the (201) La<sub>2</sub>Pt<sub>2</sub>In surface (space group P4/mbm) was studied in an ML model of the study of adsorption in HSE06+D4 (starting from r2SCAN's structures), where its energy of adsorption of CO from the D4-corrected HSE06 hybrid functional equals -1.30 eV.
amorphous Si54La35Sr11 oxynitride with 34% N was studied in ML-HSE06 (remark: a learned potential made the glass), where its predicted electronic gap counting tail states equals 4.12 eV.
Within ML-r2SCAN with HSE06's shift, melt-quenched amorphous Zn<sub>0.51</sub>Ti<sub>0.24</sub>Mg<sub>0.21</sub>In<sub>0.04</sub>O<sub>1.26</sub> (remark: a learned potential made the glass; this method failed a lab check) is found to have a predicted Tauc gap of 3.85 eV.
Te on Ba's site in BaAl2TeO6 (space group P63/mmc) was studied in ML-HSE06 (remark: further charges may be stable), where its transition level ε(+/0) measured from the VBM equals 2.06 eV.
Ag hopping between interstitial positions in Ag<sub>2</sub>Si<sub>3</sub> (space group P4<sub>3</sub>2<sub>1</sub>2) (ion charge: 2, path: the easiest) was studied in ML-r2SCAN on a learned potential's paths, where its activation energy for migration equals 0.17 eV.
amorphous Ge37Ta35Al28 oxynitride with 40% N was studied in an ML model of a learned potential, where its ρ equals 5.48 g/cm3.
the InAs/In<sub>0.25</sub>Al<sub>0.75</sub>As<sub>0.5625</sub>Sb<sub>0.4375</sub> interface, coherently strained to (001)-oriented GaSb was studied in ML-HSE06+SOC (remark: this method failed a lab check), where its VBM of InAs relative to In<sub>0.25</sub>Al<sub>0.75</sub>As<sub>0.5625</sub>Sb<sub>0.4375</sub> equals -0.07 eV.
melt-quenched amorphous Y<sub>0.57</sub>Si<sub>0.35</sub>Ti<sub>0.08</sub>O<sub>x</sub>N<sub>y</sub> (N/(N+O) = 0.23) was studied in ML-HSE06 (remark: a learned potential made the glass), where its predicted electronic gap counting tail states equals 3.82 eV.
Within ML-HSE06, C4H4N6S4Zn (space group P212121) is found to have a predicted energy gap of 4.14 eV.
amorphous Al51Mg36Ta13 oxide was studied in ML-r2SCAN (remark: a learned potential made the glass), where its energy of formation (E<sub>form</sub>) equals -3.02 eV per atom.
Within ML-r2SCAN, Hf-doped Ag at 650 K is found to have a Gibbs energy of GB segregation of -0.09 eV.
Within ML-r2SCAN, TiP2Se6 (space group R3) (remark: without LO-TO splitting) is found to have a top zone-centre optical mode of 500 cm^-1.
BaSr<sub>3</sub>In<sub>2</sub>O<sub>6</sub>F<sub>2</sub> (space group P2<sub>1</sub>) was studied in ML-r2SCAN+rVV10, where its B<sub>0</sub> equals 100 GPa.
the CuAu(101)–lithium niobate-type LiNbO<sub>3</sub>(11−20) interface was studied in ML-r2SCAN+rVV10 (remark: this method failed a lab check), where its reversible work per unit area to separate the interface into two free surfaces equals 0.78 J m-2.
Within ML-RPBE, the (130) SrCaGaSi<sub>8</sub> surface (space group Cmcm) is found to have a RPBE adsorption energy of C of 2.74 eV.
BaVO<sub>2</sub>(NbO<sub>4</sub>) (space group P1) was studied in ML-r2SCAN, where its hole effective mass equals 4.1 m0.
Within ML-HSEsol, Zn3AsBr2Cl (space group Pm) is found to have a static relative permittivity of 7.6.
Within ML-r2SCAN, NaSr<sub>3</sub>RuO<sub>6</sub> (space group R-3c) is found to have a static relative permittivity of 13.9.
PtWSe<sub>3</sub> (space group P-1) was studied in ML-r2SCAN+rVV10, where its predicted energy gap equals 0.00 eV.
BaSrLa<sub>2</sub>Ir (space group P4/mmm) was studied in ML-r2SCAN, where its resistivity ρ at 300 K equals 71 μΩ cm.
Hf2Ti2AgAu (space group Cmce) was studied in ML-r2SCAN, where its formation energy equals -0.22 eV per atom.
Within ML-r2SCAN+rVV10, NaMgAlTeO6 (space group Pna21) is found to have a B<sub>0</sub> of 145 GPa.
Within ML-r2SCAN+rVV10, CsKGeBr<sub>4</sub> (space group I4mm) is found to have a hole effective mass of 0.143 m0.
A dilute Zn solute in Zr (space group P63/mmc) was studied in ML-r2SCAN, where its ΔH<sub>sol</sub> (elemental solute reference) equals -0.14 eV.
Within ML-HSE06, Tl8Zn12Te21O3 (space group R3) is found to have a predicted energy gap of 0.78 eV.
Within ML-r2SCAN, CoSi on an AlGaN<sub>2</sub>(000-1) substrate is found to have an interfacial energy per unit area (γ<sub>int</sub>) of 1.85 J m-2.
Hf<sub>5</sub>Ge<sub>3</sub> on a diamond(001) substrate was studied in ML-r2SCAN, where its interfacial energy per unit area (γ<sub>int</sub>) equals 3.53 J m-2.
Within ML-r2SCAN+rVV10, quasi-harmonic to first order, Nb9Te2S3 (space group P21/m) is found to have a direction-averaged linear expansion coefficient α<sub>L</sub>(300 K) computed with the r2SCAN functional of 9.4 ppm/K.
Within ML-r2SCAN+rVV10, I-42d AgGaSe<sub>2</sub>(101) with a P6<sub>3</sub>/mmc MoSe<sub>2</sub>(0001) overlayer (remark: this method failed a lab check) is found to have a work per unit area to separate the interface into two free surfaces of 0.25 J m-2.
Within ML-r2SCAN, La<sub>4</sub>Sc<sub>4</sub>Co<sub>3</sub>Sn<sub>4</sub>Rh (space group Pmn2<sub>1</sub>) is found to have a formation energy of -0.62 eV per atom.
Within ML-r2SCAN, Pd4InHfO (space group Cmcm) is found to have a Drude plasma energy ħΩ_p of 3.70 eV.
potassium zirconate (space group Pnma) was studied in ML-HSE06, where its ε<sub>inf</sub> equals 2.86.